Predictions of a model fitted to DFT (not first-principles results).

With ML-r²SCAN, we obtain for the Cd2SeTe(110)–Pt2Ga3 interface an interfacial energy of 0.73 J/m2. Calculations on Mo3Ga on Si(001) with ML-r²SCAN yield an interfacial energy of 1.24 J/m2. Calculations on Au3Cu on ZnO(000-1) with ML-r²SCAN yield an interfacial energy of 1.00 J/m2. With ML-r²SCAN, we obtain for LaIr5 on In2AsP(001) an interfacial energy of -0.67 J/m2. Calculations on the GaN(0001)–VPt3 interface with ML-r²SCAN yield an interfacial energy of 1.31 J/m2. Calculations on the InGaAs2(110)–ErPt3 interface with ML-r²SCAN yield an interfacial energy of 0.42 J/m2. Calculations on the CdS(000-1)–PdGe interface with ML-r²SCAN yield an interfacial energy of 0.88 J/m2. Calculations on Ti2AlC on AlSb(001) with ML-r²SCAN yield an interfacial energy of 0.80 J/m2.